ML estimates for materials that may not exist.

RhGa on GaP(110)
functional: ML-r2SCAN
interface energy: 1.03 J/m²

α-Ga2O3 (0001) contacted by CoSi2
functional: ML-r2SCAN
interface energy: -0.38 J/m²

InP (100) contacted by Co
functional: ML-r2SCAN
interface energy: 1.12 J/m²

diamond (100) contacted by V2B3
functional: ML-r2SCAN
interface energy: 4.41 J/m²